Estimates for ideal, clean interfaces

ML-estimated r2SCAN+rVV10 predicts that trigonal GeO2(10-10)/cubic Rb2Se(111) has a work of separation of 0.9 J/m².
ML-estimated r2SCAN+rVV10 gives Ce(111) on top of ε-TaN-type TaN(11−20) (remark: this method has passed no lab check, and failed one on pairs that react) a work of separation of 3.2 J/m².
ML-estimated r2SCAN+rVV10 gives cubic Pd(111)/cubic GaAs(111)B (remark: this method failed a lab check: work of separation) a work of separation of 2.68 J/m².
ML-estimated r2SCAN+rVV10 predicts that hexagonal HfB2(0001)/tetragonal BAsO4(100) (remark: this method failed a lab check: work of separation) has a work of separation of 4.47 J/m².
ML-estimated r2SCAN+rVV10 predicts that orthorhombic MoGe2(101)/trigonal CaSb2O6(10-12) (remark: this method failed a lab check: work of separation) has a work of separation of 1.76 J/m².
ML-estimated r2SCAN+rVV10 predicts that P6/mmm MgB2(0001) on F-43m NbRuSb(110) (remark: this method failed a lab check: work of separation) has a work of separation of 3.85 J/m².
ML-estimated r2SCAN+rVV10 predicts that hexagonal Nb3Se4(10-10)/SiO2(110) [I-42d] (remark: this method failed a lab check: work of separation) has a work of separation of 1.2 J/m².
ML-estimated r2SCAN+rVV10 gives cubic Ir3Ge7(100)/tetragonal Cu2ZnGeTe4(001) (remark: this method failed a lab check: work of separation) a work of separation of 1.32 J/m².